Neural-network predictions for materials that may not exist

orthorhombic Na2SiO3 (Cmc21), Na self-interstitial; ML-hybrid DFT (HSE06) (remark: further charges may be stable); transition level ε(0/-) measured from the VBM 5.8 eV
Ta9NbO25 (I-4), Mn on Nb's site; ML-DFT (r2SCAN) (remark: further charges may be stable); transition level ε(0/-) measured from the VBM 1.9 eV